According to ML-r²SCAN+rVV10, tetragonal ammonium tetrafluorogallate (NH4GaF4) in I4/mcm has a formation enthalpy of -1.77 eV atom⁻¹. At the ML-DFT (r2SCAN) level, the (10-12) surface of ZnTc2O8 in P-3m1 shows a surface energy σ of 0.17 J/m2. According to ML-r²SCAN+rVV10 with HSE06 band edges, a La2O2Se(0001)/rhombohedral LaAlO3(10-14) stack has a valence band lineup (La2O2Se measured from LaAlO3) of 1.84 eV. At the ML-r²SCAN+rVV10 level, C7H7Br in P21 shows a shear modulus μ of 4.78 GPa.